Properties predicted by machine learning for real and hypothetical materials (not first-principles results)

We ran ML-r²SCAN+rVV10 on amorphous 46Al2O3·54BaO (remark: a learned potential made the glass) and found that its mass per unit volume is 4.1 g/cc.

When amorphous Ga4Sb55Te41 is calculated with ML-r²SCAN+rVV10 (remark: a learned potential made the glass), the mass per unit volume is 6.0 g/cc.

We ran ML-r²SCAN+rVV10 on amorphous La49As14Sn37 (remark: a learned potential made the glass) and found that its mass per unit volume is 6.4 g/cc.

When amorphous 71.4SiO2·26.5GeO2·2Al2O3 is calculated with ML-r²SCAN+rVV10 (remark: a learned potential made the glass), the mass per unit volume is 2.6 g/cc.

When amorphous Ge0.61B0.26Si0.13O1.552N0.212 is calculated with ML-r²SCAN+rVV10 (remark: a learned potential made the glass), the mass per unit volume is 3.3 g/cc.

We ran ML-DFT (r2SCAN) on Fe75Si25 glass (remark: a learned potential made the glass) and found that its mass per unit volume is 6.9 g/cc.

We ran ML-r²SCAN+rVV10 on amorphous 58.1TiO2·30.2BaO·11.7Al2O3 (remark: a learned potential made the glass) and found that its mass per unit volume is 4.2 g/cc.

We ran ML-r²SCAN+rVV10 on amorphous Ge14Si26Te18Se42 (remark: a learned potential made the glass) and found that its mass per unit volume is 3.9 g/cc.

When Ta68Si32 glass is calculated with ML-DFT (r2SCAN) (remark: a learned potential made the glass), the mass per unit volume is 13.2 g/cc.

We ran ML-r²SCAN+rVV10 on amorphous Sn19Ge21P60 (remark: a learned potential made the glass) and found that its mass per unit volume is 4.2 g/cc.

When amorphous 37.6Al2O3·58.2ZrO2·4.3Ta2O5 is calculated with ML-r²SCAN+rVV10 (remark: a learned potential made the glass), the mass per unit volume is 4.7 g/cc.

We ran ML-r²SCAN+rVV10 on amorphous 57TiO2·26SrO·17ZrO2 (remark: a learned potential made the glass) and found that its mass per unit volume is 4.3 g/cc.

We ran ML-r²SCAN+rVV10 on amorphous Ge21Sb19S60 (remark: a learned potential made the glass) and found that its mass per unit volume is 3.5 g/cc.

When amorphous Al57Ta33Si10 oxide is calculated with ML-r²SCAN+rVV10 (remark: a learned potential made the glass), the mass per unit volume is 5.1 g/cc.

We ran ML-r²SCAN+rVV10 on amorphous 80ZnO·20MgO (remark: a learned potential made the glass) and found that its mass per unit volume is 5.0 g/cc.

When Mo43Zr32Si25 glass is calculated with ML-DFT (r2SCAN) (remark: a learned potential made the glass), the mass per unit volume is 7.3 g/cc.

We ran ML-r²SCAN+rVV10 on amorphous Si0.86Ca0.14O0.622N0.825 (remark: a learned potential made the glass) and found that its mass per unit volume is 2.8 g/cc.

We ran ML-r²SCAN+rVV10 on amorphous 81.9GeO2·14.5TeO2·3.6Ga2O3 (remark: a learned potential made the glass) and found that its mass per unit volume is 4.1 g/cc.

We ran ML-r²SCAN+rVV10 on amorphous Hf0.56Zr0.44O1.286N0.476 (remark: a learned potential made the glass) and found that its mass per unit volume is 8.0 g/cc.

When amorphous Zr0.53Si0.47O1.66N0.226 is calculated with ML-r²SCAN+rVV10 (remark: a learned potential made the glass), the mass per unit volume is 4.1 g/cc.

When amorphous Ga34Ge10Si42As14 is calculated with ML-r²SCAN+rVV10 (remark: a learned potential made the glass), the mass per unit volume is 4.5 g/cc.

We ran ML-r²SCAN+rVV10 on amorphous Si0.8B0.15Hf0.05O1.424N0.334 (remark: a learned potential made the glass) and found that its mass per unit volume is 2.6 g/cc.

When amorphous 71.9SiO2·24MgO·4.2Y2O3 is calculated with ML-r²SCAN+rVV10 (remark: a learned potential made the glass), the mass per unit volume is 2.7 g/cc.

We ran ML-DFT (r2SCAN) on Ca75Ti15Fe10 glass (remark: a learned potential made the glass) and found that its mass per unit volume is 2.0 g/cc.